Surrogate-model predictions

At the ML-predicted HSE06 level, Al on Sr's site next to interstitial F in tetragonal SrTiO3 [I4/mcm] shows an association energy ((Al_Sr-F_i)⁺ formed from Al_Sr⁺ + F_i⁰, > 0 is attractive) of 0.32 eV.

According to estimated r2SCAN, diffusion of carbon-site gold via carbon vacancies in rock salt tantalum carbide has a migration barrier of 3.83 eV.

At the ML-HSE06 level, Al on Si's site next to interstitial Li in alpha-quartz SiO2 [P3221] shows an association energy ((Al_Si-Li_i)⁰ formed from Al_Si⁻ + Li_i⁺, > 0 is attractive) of 1.28 eV.

According to surrogate HSE06, the lithium-manganese pair (Li_i–Mn_Ge) in diamond-cubic germanium has an association energy (neutral pair from neutral constituents, > 0 is attractive) of 0.82 eV.

At the surrogate HSE06 level, the beryllium-yttrium pair (Be_i–Y_Zn) in wurtzite zinc oxide shows an association energy (E_F at the CBM, > 0 is attractive) of -0.42 eV.

At the ML-predicted HSE06 level, chromium diffusing interstitially in β-silicon nitride (net charge 0) shows a migration barrier of 0.42 eV.

According to ML-predicted HSE06, the nitrogen-aluminum pair (N_Si–Al_Si) in 4H-silicon carbide (remark: shallow levels aren't counted) has a (−/2−) thermodynamic transition level above the valence band edge of 2.96 eV.

At the estimated HSE06 level, the manganese-fluorine pair (Mn_i–F_O) in cubic yttrium oxide [Ia-3] shows an association energy ((F_O-Mn_i)⁰ formed from F_O⁰ + Mn_i⁰, > 0 is attractive) of 0.59 eV.

According to ML-predicted HSE06, the germanium-boron pair (Ge_Zr–B_Zr) in monoclinic zirconia [P21/c] has an association energy ((B_Zr-Ge_Zr)⁰ formed from B_Zr⁰ + Ge_Zr⁰, > 0 is attractive) of 0.59 eV.

At the ML-estimated HSE06 level, the yttrium-nitrogen pair (Y_Mo–N_S) in 2H-molybdenum disulfide (remark: shallow levels aren't counted) shows a (−/2−) thermodynamic transition level above the valence band edge of 0.74 eV.

At the ML-predicted HSE06 level, Al on C's site next to Au on C's site in C [Fd-3m] (remark: shallow levels aren't counted) shows a (+/0) thermodynamic transition level below the conduction band edge of 4.64 eV.

At the ML-r2SCAN level, Se migration by the vacancy mechanism in Al2O3 [C2/m] (θ-phase, on O's site, paired with a vacancy of O, charge 0) shows a migration barrier of 4.32 eV.